Estimates, from a fitted model

# ML-estimated formation enthalpy [eV/atom]; ML-estimated melting point T_m [K]
AlNd3O6 is -3.70, 2300
Li₂CdH₄ is -0.19, 580
Be₃Bi₂ (P3̄m1, #164) is 0.12, 1100
IrNi₂ is 0.00, 1800
KY₃Sb₃F₂₅ is -3.18, 800
MoSe₂O₆ is -1.25, 790
Fe₄Sn₆Ir₇ (Im3̄m, #229) is -0.21, 1600
LiTa₄Cs₃P₂O₁₇ is -2.84, 1600
CuHfO₃ (Pnma, #62) is -2.59, 2100
NbAl0.62Cu1.38 is -0.23, 1500
Bi₅IO₁₀ is -1.05, 1100
NaRh₂ is 0.01, 1400
Nb₀.₁₅Ti₀.₈₅C₀.₉₁ is -0.98, 3200
sulfur hexachloride (SCl₆) is -0.29, 230
Ba₀.₉₄Sr₀.₀₆MoO₄ is -2.68, 1700
Pr₂Hf₅O₁₃ is -3.86, 2600
Ti₃Bi₂S₉ is -1.03, 1200
Cd₂Rh is -0.20, 1100
ZnSb₂ is -0.12, 810
CuTa₂ is 0.02, 1900
CrAl2 is -0.16, 1500
K₃HoH₁₀O₇ is -1.54, 660
TiIr₂ is -0.64, 2300
N₃W (P6₃/mmc, #194) is 0.04, 1200